Estimated by a model fitted to DFT

Task: estimate the ML-r²SCAN+rVV10 result for a film of Er(10-10) on hexagonal BN(0001) (remark: this method failed a lab check: work of separation).
Answer: interfacial work of separation 0.7 J/m^2

Task: estimate the ML-r²SCAN+rVV10 result for a film of BaPbO3(100) on tetragonal GeO2(110).
Answer: interfacial work of separation 1.2 J/m^2

Task: estimate the ML-r²SCAN+rVV10 result for a film of KAuO2(011) on CuInSe2(101).
Answer: interfacial work of separation 0.8 J/m^2

Task: estimate the ML-r²SCAN+rVV10 result for I41/amd Sn(110) on P63/mmc MoS2(0001) (remark: this method failed a lab check: work of separation).
Answer: interfacial work of separation 0.4 J/m^2

Q: What does ML-r²SCAN+rVV10 give for a film of CoAl(100) on Dy2O2Te(103) (remark: this method failed a lab check: work of separation)?
A: The interfacial work of separation is 2.3 J/m^2.

Task: estimate the ML-r²SCAN+rVV10 result for the K-terminated cubic perovskite-type KMgF3(001)/K(110) interface (remark: this method failed a lab check: a work of adhesion's change between two substrates).
Answer: interfacial work of separation 0.2 J/m^2

Task: estimate the ML-r²SCAN+rVV10 result for a film of Rh(111) on CaMoO4(101) (remark: this method failed a lab check: work of separation).
Answer: interfacial work of separation 0.9 J/m^2

Task: estimate the ML-r²SCAN+rVV10 result for a film of CoGa(110) on Sr3SiO(100) (remark: this method failed a lab check: work of separation).
Answer: interfacial work of separation 1.4 J/m^2

Q: What does ML-r²SCAN+rVV10 give for a film of TiRu(100) on Ga4GeO8(20-1) (remark: this method failed a lab check: work of separation)?
A: The interfacial work of separation is 1.8 J/m^2.

Task: estimate the ML-r²SCAN+rVV10 result for a film of TiH2(101) on Ta2C(0001).
Answer: interfacial work of separation 4.5 J/m^2

Q: What does ML-r²SCAN+rVV10 give for P-6m2 MoC(10-10) on Fm-3m Pb(111)?
A: The interfacial work of separation is 1.8 J/m^2.

Task: estimate the ML-r²SCAN+rVV10 result for a film of In2S3(001) on Cs2S3(010).
Answer: interfacial work of separation 0.7 J/m^2

Task: estimate the ML-r²SCAN+rVV10 result for a film of HoTl(110) on Nb2C(100).
Answer: interfacial work of separation 3.1 J/m^2

Task: estimate the ML-r²SCAN+rVV10 result for a film of Mg(10-11) on tetragonal YSi2(103).
Answer: interfacial work of separation 1.4 J/m^2

Task: estimate the ML-r²SCAN+rVV10 result for a film of Zr3Te(110) on Pd(110).
Answer: interfacial work of separation 5.6 J/m^2

Q: What does ML-r²SCAN+rVV10 give for a film of Fe4N(100) on MgPdF6(11-20) (remark: this method failed a lab check: work of separation)?
A: The interfacial work of separation is 4 J/m^2.

Task: estimate the ML-r²SCAN+rVV10 result for P63/mmc Dy(10-10) on F-43m BN(100) (remark: this method failed a lab check: work of separation).
Answer: interfacial work of separation 4.1 J/m^2

Task: estimate the ML-r²SCAN+rVV10 result for the Mo-terminated A15-type Mo3Si(001)/Rh(001) interface (remark: this method has passed no lab check, and failed one on pairs that react).
Answer: interfacial work of separation 5.4 J/m^2

Q: What does ML-r²SCAN+rVV10 give for a film of Mg(0001) on MgGeN2(010) (remark: this method failed a lab check: work of separation)?
A: The interfacial work of separation is 1.5 J/m^2.

Task: estimate the ML-r²SCAN+rVV10 result for a film of Cu3Au(100) on Co2Si(001).
Answer: interfacial work of separation 3.4 J/m^2

Task: estimate the ML-r²SCAN+rVV10 result for I4/mcm Ni2B(101) on Pm-3m SrTiO3(110) (remark: this method failed a lab check: work of separation).
Answer: interfacial work of separation 1.4 J/m^2

Task: estimate the ML-r²SCAN+rVV10 result for Pb(001) on ZnO(11−20) (wurtzite structure) (remark: this method failed a lab check: a work of adhesion's change between two substrates).
Answer: interfacial work of separation 0.6 J/m^2

Task: estimate the ML-r²SCAN+rVV10 result for a film of LaSn3(110) on KYS2(10-14) (remark: this method failed a lab check: work of separation).
Answer: interfacial work of separation 0.6 J/m^2

Task: estimate the ML-r²SCAN+rVV10 result for a film of cubic CuI(110) on MnTiO3(10-14).
Answer: interfacial work of separation 0.4 J/m^2

Q: What does ML-r²SCAN+rVV10 give for a film of MoSe2(0001) on CsCuO(110)?
A: The interfacial work of separation is 0.3 J/m^2.

Q: What does ML-r²SCAN+rVV10 give for a film of hexagonal CdS(11-20) on RbLuO2(10-14)?
A: The interfacial work of separation is 0.7 J/m^2.

Task: estimate the ML-r²SCAN+rVV10 result for a film of ZrSi(010) on tetragonal HfO2(001) (remark: this method failed a lab check: work of separation).
Answer: interfacial work of separation 1 J/m^2

Task: estimate the ML-r²SCAN+rVV10 result for a film of Mo3B2(110) on FeAl6(100).
Answer: interfacial work of separation 4.2 J/m^2

Q: What does ML-r²SCAN+rVV10 give for a film of ZnO(0001)A on SrZnO2(001)?
A: The interfacial work of separation is 2.2 J/m^2.

Q: What does ML-r²SCAN+rVV10 give for a film of CaCd2Sb2(0001) on MgPSe3(0001)?
A: The interfacial work of separation is 0.3 J/m^2.

Q: What does ML-r²SCAN+rVV10 give for a film of AgAlTe2(101) on AgI(110)?
A: The interfacial work of separation is 0.3 J/m^2.

Task: estimate the ML-r²SCAN+rVV10 result for a film of Nb2GaC(0001) on PdSb2(100).
Answer: interfacial work of separation 3.1 J/m^2